Output of a DFT surrogate (not simulated directly)

* a-Si0.7La0.3O1.35N0.34/tungsten diselenide monolayer interface: ML-r²SCAN with hybrid band edges (remark: a learned potential made the glass; this method failed a lab check) conduction band offset (Si0.7La0.3O1.35N0.34 relative to WSe2) 2.11 eV
* amorphous Hf0.6Ga0.4O1.8 on InP: ML-r²SCAN with hybrid band edges (remark: a learned potential made the glass; this method failed a lab check) conduction band offset (Hf0.6Ga0.4O1.8 relative to InP) 2.10 eV